Estimated by a model fitted to DFT

## boron nitride (P63/mmc, hexagonal), Se_{i} diffusion, hexagonal, q = 0
ML-estimated HSE06 hybrid DFT results
migration barrier: 0.18 eV

## gallium antimonide (F-43m, cubic), diffusion of the Si_{Ga}-v_{Ga} complex, zinc-blende, q = +1
surrogate r2SCAN meta-GGA results
migration barrier: 1.8 eV